Al0.625Ga0.375As0.8125P0.1875/Ge0.875Sn0.125 on Ge(001) was studied in ML-HSE06 + spin-orbit coupling, where its estimated bandgap of Al<sub>0.625</sub>Ga<sub>0.375</sub>As<sub>0.8125</sub>P<sub>0.1875</sub> equals 1.8 eV.